Ba2MgO3 (Immm), Ba vacancy migration, ion charge: 2, path: the easiest / ML-r2SCAN on a learned potential's paths / E_m 1.31 eV
Br4CdLiNa (Imma), Li diffusing interstitially, ion charge: 1, path: the easiest / ML-r2SCAN+rVV10 on a learned potential's paths / E_m 0.14 eV